- Cu1 Rh4 Sb3 Sr2 (P-4m2): ML-r²SCAN elastic shear modulus 30.5 GPa
- In1 N6 Pa3 (Cmc21): ML-r²SCANh ε(0) 33.6